Formula  Theory  Remark  Valence band offset ΔE_v (positive if lower in the second layer) [eV]
interface of BiAlO₃ with Ag₀.₅K₀.₅SbO₃ (substrate: LSAT(001))  an ML model of a dielectric-dependent hybrid+SOC  this method failed a lab check  0.1
interface of Bi₀.₅Y₀.₅ScO₃ with LaIn₀.₂₅Al₀.₇₅O₃ (substrate: Ba₀.₅Pb₀.₅HfO₃(001))  an ML model of a dielectric-dependent hybrid+SOC  this method failed a lab check  0.7
interface of β-Ga₁.₂₅Al₀.₇₅O₃ with β-In₀.₂₅Al₀.₇₅GaO₃ (substrate: β-In₀.₂₅Ga₁.₇₅O₃(001))  an ML model of a dielectric-dependent hybrid+SOC  this method failed a lab check  0.0
interface of LaIn₀.₂₅Al₀.₇₅O₃ with PbSnO₃ (substrate: SrZr₀.₅Hf₀.₅O₃(001))  an ML model of a dielectric-dependent hybrid+SOC  this method failed a lab check  -0.5
interface of SrSnO₃ with LaScO₃ (substrate: PrScO₃(001))  an ML model of a dielectric-dependent hybrid+SOC  this method failed a lab check  -0.7
interface of β-Ga₁.₇₅In₀.₂₅O₃ with β-In₀.₅Al₁.₅O₃ (substrate: β-Al₀.₅Ga₁.₅O₃(001))  an ML model of a dielectric-dependent hybrid+SOC  this method failed a lab check  0.3
La0.5Bi0.5Al0.75Sc0.25O3/NaNbO3 on NaTa0.75Nb0.25O3(001)  an ML model of a dielectric-dependent hybrid+SOC  this method failed a lab check  0.4
interface of β-Ga₁.₂₅Al₀.₇₅O₃ with β-Ga₀.₇₅Al₁.₂₅O₃ (substrate: β-Al₀.₇₅In₀.₂₅GaO₃(010))  an ML model of a dielectric-dependent hybrid+SOC  this method failed a lab check  0.1